Machine-learning estimates, not calculations

[ML-HSE06] sapphire (Al2O3), nearest-neighbour pair of the In_Al substitutional defect and a single Fe interstitial (remark: shallow levels aren't counted): 0/-1 thermodynamic level below the CBM = 0.66 eV
[ML-estimated HSE06] hexagonal La2O3, one C atom in place of a host La atom directly beside Al substituting for La (remark: shallow levels aren't counted): charge transition level (+4/+3) below the conduction band minimum = 4.93 eV
[ML-estimated HSE06] wurtzite GaN, Si_N substitutional defect adjacent to Mn at an interstitial site (remark: shallow levels aren't counted): distance of the +1/0 level below the conduction band = 0.89 eV
[estimated HSE06] w-AlN, Cl_i defect and an interstitial Cr atom on neighbouring sites (remark: shallow levels aren't counted): E_C − ε(0/-1) = 1.23 eV
[estimated HSE06] 2H-MoS2, Si_Mo-Ta_Mo complex (remark: shallow levels aren't counted): -2/-3 transition level relative to the CBM (downward) = 0.18 eV
[ML-estimated HSE06] α-quartz SiO2, nearest-neighbour configuration of the Si vacancy and one Y atom in place of a host Si atom (remark: shallow levels aren't counted): transition level below conduction band (-3/-5) = 1.44 eV